Surrogate-model predictions

Fm-3m VN(100) on P6/mmm YSi2(10-11) / ML-r²SCAN+rVV10 / work per unit area to separate the interface into two free surfaces: 1.2 J m⁻²
C2/m Ni3Sn4(100) on R-3m NaTlO2(10-14) / ML-r²SCAN+rVV10 (remark: this method failed a lab check: work of separation) / work per unit area to separate the interface into two free surfaces: 1.5 J m⁻²